Nb2Ta3Ge4 (space group P21/c), (100) surface by ML-DFT (r2SCAN) => r²SCAN adsorption energy of H -0.66 eV
C10H14O5 (space group P-1), (010) surface by ML-DFT (r2SCAN) => E_surf 0.07 J m-2
Y2Ag5Al12 (space group #166) by ML-DFT (r2SCAN) => E_form -0.22 eV/atom
Ca3Ni4Sb4 (space group #121) by ML-DFT (r2SCAN) (remark: without LO-TO splitting) => highest optical phonon frequency at Γ 240 cm⁻¹
SrCaNd2Ga2O8 (space group #166), Nd antisite on the Ga site by ML-r2SCAN with HSE06 band edges (remark: further charges may be stable; 4f levels left out) => (1+/0) defect level above the top of the valence band 0.95 eV
Ba2ZnIn7(2 0 1) surface (space group #99) by ML-r2SCAN+rVV10 => E_surf 0.75 J m-2
ScMnZn2 (space group Pmmn), (011) surface by ML-DFT (r2SCAN) => work function 3.80 eV
face-centered cubic palladium, dilute limit of Rh doping by ML-DFT (r2SCAN) => ΔH_sol (elemental solute reference) 0.22 eV
amorphous Co67Al23Ga10 oxide by ML-r2SCAN+rVV10 (remark: a learned potential made the glass) => Young modulus 120 GPa
a-Si-Hf-O-N (cation ratio Si:Hf = 90:10, N/(N+O) = 0.17) by ML-r2SCAN+rVV10 (remark: a learned potential made the glass) => energy of formation ΔEf -2.64 eV/atom
Y8Mg (space group I4/mmm), (110) surface by ML-DFT (r2SCAN) => work function 3.32 eV
Ti3Pd5 deposited on 3C-SiC(001) by ML-DFT (r2SCAN) => interface energy 1.22 J m-2